compound  symmetry  case  functional  E_vac − E_VBM [eV]
trigonal ZnZrN2(11-20)  P3m1, No. 156  from the bulk band edges  ML-r2SCAN  4.16